Gd2CF2 (P-3m1), F vacancy, in the growth that favours it most by ML-r2SCAN with HSE06 band edges (remark: further charges may be stable) → formation energy with the Fermi level at midgap -0.3 eV
RbLiS (P4/nmm, #129) by ML-hybrid DFT (HSE06) → ε_inf 3.5
Ca2HgBr6 (C2/m, #12) by ML-r2SCAN+rVV10 → electron effective mass m* 0.5 m0
LaMnGa4(021) slab (Cmcm, #63) by ML-DFT (r2SCAN) → oxygen adsorption energy calculated with the r²SCAN functional -1.4 eV
CrGaS2 (I2_12_12_1, #24) by ML-DFT (r2SCAN) (remark: without LO-TO splitting) → highest optical phonon frequency at Γ 363 cm^-1
NaNiAl2(PO4)3·2H2O (C2/c) by ML-hybrid DFT (HSE06) → ε_inf 2.5
ScZn2 (P6_3/mmc, #194) by ML-DFT (r2SCAN) → electrical resistivity at 300 K 47 uOhm cm
O solute in Pt at 600 K by ML-DFT (r2SCAN) → free energy of grain boundary segregation -0.5 eV
Y13Ge9Rh3O (P-43m, #215) by ML-DFT (r2SCAN) → electrical resistivity at 300 K 192 uOhm cm
Ga0.75Al0.25As/Cd0.4375Zn0.5625S heterojunction, coherently strained to (001)-oriented GaAs by ML-HSE06 + spin-orbit coupling (remark: this method failed a lab check) → CBM of Zn0.5625Cd0.4375S relative to Al0.25Ga0.75As -0.4 eV
Pt3Ge (Cmcm, #63), vacancy-mediated germanium self-diffusion, path: the easiest by ML-r2SCAN on a learned potential's paths → migration barrier 1.2 eV
Na6Zn2O2(O2)3 (R3m, #160) by ML-DFT (r2SCAN) → estimated VBM–CBM gap 0.5 eV
Fe3N (I-4, #82), Fe/N site exchange, charge: 0 by ML-DFT (r2SCAN) → formation energy of a close antisite pair 4.0 eV
In3AlS6 (I4_1/amd, #141), Zn(In) by an ML model of the study of a defect (r2SCAN, against HSE06's band edges) (remark: further charges may be stable) → defect formation energy at mid-gap under the most favorable growth conditions 0.9 eV
cubic BP(110)/perovskite YScO3(100) junction by ML-r2SCAN+rVV10 with HSE06 band edges → VBM of BP relative to YScO3 3.5 eV
Cs4RbI5 (C222) by ML-r2SCAN+rVV10 → mh* 4 m0
Sr3Ir3Al (C2/m, #12) by ML-DFT (r2SCAN) → G 29 GPa
non-crystalline titanium sodium aluminum oxide (Na/(Ti+Na+Al) = 0.43, Al/(Ti+Na+Al) = 0.06) by ML-r2SCAN with HSE06's shift (remark: a learned potential made the glass; this method failed a lab check) → estimated Tauc gap 4.4 eV
La2CoPd (P21212) by ML-DFT (r2SCAN) → estimated VBM–CBM gap 0.0 eV
Pt2CuGa(301) slab (I4/mmm, #139) by ML-DFT (r2SCAN) → work function φ 4.9 eV
non-crystalline Zr-Se-Te-Sb (38 at.% Se, 17 at.% Te and 4 at.% Sb, balance Zr) by ML-r2SCAN+rVV10 (remark: a learned potential made the glass) → Young modulus 52 GPa
VB (I4_1/amd, #141) by ML-DFT (r2SCAN) → electrical resistivity at 300 K 12 uOhm cm
β-Al0.5In0.5GaO3/β-AlIn0.25Ga0.75O3 on β-Al1.25Ga0.75O3(001) by an ML model of a dielectric-dependent hybrid + spin-orbit coupling (remark: this method failed a lab check) → VBM of β-Al0.5In0.5GaO3 relative to β-AlIn0.25Ga0.75O3 0.4 eV
Tm2TeS2 (Immm, #71), Cl(S) by ML-r2SCAN+rVV10 with HSE06 band edges (remark: further charges may be stable; 4f levels left out) → (0/+) level relative to the valence band maximum 2.4 eV
Ca2MgSc2HfO8 (P-1) by ML-hybrid DFT (HSE06) → estimated VBM–CBM gap 5.7 eV
Ca3Ga3Fe7CuGe6 (Immm, #71) by ML-DFT (r2SCAN) → ħω_p 1.8 eV
trigonal Ag2F(10-10)/perovskite LaLuO3(100) interface by ML-r2SCAN+rVV10 with HSE06 band edges (remark: this method failed a lab check) → electron barrier height 4.6 eV
Zr4Sc3Mn16Nb (C2/m, #12) by ML-DFT (r2SCAN) → G 69 GPa
PtTe contact to 1L-HfSe2 by ML-r2SCAN+rVV10 with HSE06 band edges (remark: this method failed a lab check) → electron barrier height 0.3 eV
Pt2Ge on top of ZnS(110) by ML-DFT (r2SCAN) → interfacial energy 1.1 J m-2
CaMg14NiO16 (Pmmm, #47) by ML-r2SCAN+U → electron effective mass m* 16 m0
KTaO3/PbSnO3 heterojunction, coherently strained to (001)-oriented NaTaO3 by an ML model of a dielectric-dependent hybrid + spin-orbit coupling (remark: this method failed a lab check) → CBM of PbSnO3 relative to KTaO3 0.1 eV